These calculated values have been blurred a little, so none is exact.

Density functional theory with approximate r2SCAN puts the partition energy (inside Ge less inside Si) for Sn_Ge or Sn_Si at the Ge/Si(001) interface (1.69×10¹⁴ per cm²) at about -0.1 eV.
If approximate HSE06 + spin-orbit coupling is used for In0.0625Ga0.9375As/Zn0.6875Mg0.3125Se on GaAs(110), the resulting hole barrier from the first layer into the second is about 1.45 eV.
The entry for Al migration by the vacancy mechanism in Ti (P63/mmc, hcp, on Ti's site, paired with a vacancy of Ti) records the approximate r2SCAN upper bound on the migration barrier (in all three dimensions) as about 1.1 eV.
The approximate r2SCAN result for the solute-vacancy binding energy (positive if they attract) of diffusion of the W_Rh-V_Rh complex in metallic rhodium (Rh) (Fm-3m, #225, fcc) is about -0.10 eV.
For reference, the approximate HSE06 transition level below conduction band (-2/-3) for substitutional Hf on the Si site paired with substitutional Hf on the Si site in β-trisilicon tetranitride (remark: some electrons of Hf_Si–Hf_Si(-3) may be the host's own) is 0.38 eV.
What does approximate r2SCAN give for the upper bound on the migration barrier (in all three dimensions) of diffusion of the P_N-V_N complex in boron nitride (BN) (P6₃/mmc, #194, hexagonal, q=+1)? 6.4 eV.
We report the approximate HSE06 partition energy (inside AlN less inside GaN) for P substituting for N at the AlN/GaN(0001) heterointerface (2.85×10¹⁴ per cm²) as 1.35 eV.
